Note: every value here is a machine-learned estimate of the named method's result; none was calculated or measured. Some random noise has been added.

With ML-estimated HSE, the binding energy (positive if they attract) (between neutral defects) for the complex formed by an O-on-N substitution and Ta at an interstitial site in beta-Si₃N₄ is 0.1 eV.
Within the ML-estimated HSE approximation, the attachment energy (one extra neutral interstitial joining a neutral cluster, positive if bound) for the defect in diamond-cubic germanium made by adding the Ag_i defect to a single MgV defect takes the value 2.72 eV.
The solute segregation energy (energy with the dopant at its preferred interface site less that with it in the semiconductor) that ML-estimated r²SCAN assigns to a single Ti interstitial placed at the W (bcc)-on-Si (111) interface (remark: an idealized interface) is -2.1 eV.
Based on ML-estimated HSE, the binding energy (positive if they attract) (between neutral defects) for H on O's site next to interstitial F in rhombohedral LaAlO3 (R-3c) is estimated at 2.5 eV.
For the Zn interstitial adjacent to the Ti interstitial (Zn_i–Ti_i) in Ge, the pair binding energy (neutral defects, > 0 is attractive) expected from ML-estimated HSE is 1.1 eV.
The bulk-to-interface segregation energy for the LaGe/Si (110) heterointerface hosting vanadium at an interstitial site (remark: an idealized interface), according to ML-estimated r²SCAN, is -2.6 eV.
The ML-estimated HSE prediction for the E<sub>b</sub> for neutral pair from neutral constituents (isolated defects minus complex) of B on Zr's site next to In on Si's site in ZrSiO4 (I41/amd) is 1.1 eV.
As for the vacancy-centred BV cluster in diamond-cubic Ge (Fd-3m) with an extra B atom between lattice sites attached (remark: all defects neutral), the incremental interstitial binding energy with ML-estimated HSE comes out at 5.4 eV.
The value we adopt for the ML-estimated HSE Eb for neutral pair from neutral constituents (positive if bound) of N incorporated on the O sublattice complexed with a Co interstitial in orthorhombic hafnium(IV) oxide (Pca21) is 4.27 eV.
The table lists the ML-estimated HSE neutral complex binding energy for the first-neighbour pair formed by an adsorbed Mo atom and an extra Pt atom on the monolayer in 1L MoTe2 as 1.3 eV.
If ML-estimated r²SCAN is used for Bi occupying one Si site placed at the TaS2-on-Si (100) interface (remark: an idealized interface), the resulting bulk-to-interface segregation energy is about -2.3 eV.
Here the segregation energy (final minus initial energy as the dopant leaves the semiconductor interior for the best interface site) for substitutional B on the Si site at the interface of Si (110) with an overlayer of Be5Au (remark: an idealized interface) is given by ML-estimated r²SCAN as -0.38 eV.
Applied to a pair made of a Te atom occupying an O lattice site and a Cl atom occupying an O lattice site in rutile tin dioxide (P42/mnm, No. 136), ML-estimated HSE gives the E_b for neutral defects (energy released on pairing) as 0.45 eV.
In this work, the pair binding energy (neutral defects, isolated defects minus complex) for the Cu_i–As_O complex in α-tin(II) oxide at the ML-estimated HSE level is 0.69 eV.
Note on Na (110) bonded to SnO (001) with 1 ML of Cl in between (remark: not checked against measurements): relaxed work of separation with ML-estimated r²SCAN is 0.2 J m⁻².
